Estimated by a model fitted to DFT

- rutile SnO2, Ge on Sn's site next to S on O's site: ML-estimated HSE06 (remark: shallow levels aren't counted) thermodynamic +4/+2 level above the valence band 1.02 eV
- α-Al2O3, substitutional Li on the Al site in the first coordination shell of one Ca atom in place of a host Al atom: ML-estimated HSE06 (remark: shallow levels aren't counted) transition level above valence band (-1/-2) 2 eV
- α-quartz SiO2, C on Si's site next to Ga on O's site: estimated HSE06 (remark: shallow levels aren't counted) 0/-1 level, VBM-referenced 4.76 eV
- beta-Si3N4, carbon at a nitrogen site next to a Ca_Si substitution: estimated HSE06 (remark: shallow levels aren't counted) +3/+2 level relative to the VBM 0.3 eV
- wurtzite GaN, Ge_Ga-Ni_i pair: surrogate HSE06 (remark: shallow levels aren't counted) transition level above valence band (+2/+1) 1.23 eV
- crystalline InGaZnO4, with Ga and Zn ordered in rows, Si_Zn substitution next to an extra, interstitial Cr atom: ML-estimated HSE06 (remark: shallow levels aren't counted) (+5/+4) level measured from the valence band maximum 0.87 eV
- zircon-type ZrSiO4, complex of P substituting for Si and Zn substituting for Zr: ML-predicted HSE06 (remark: shallow levels aren't counted) thermodynamic charge transition level (-1/-3) from the valence band 6.1 eV
- ceria (CeO2), carbon substituting for oxygen next to substitutional silicon on the cerium sublattice: estimated HSE06 (remark: shallow levels aren't counted) transition level above valence band (+6/+4) 1.65 eV